Estimates for ideal, clean interfaces

According to estimated r2SCAN+rVV10, the hexagonal FeSn(20-21)/L10 MnPt(101) interface has a work of separation of 2.7 J/m².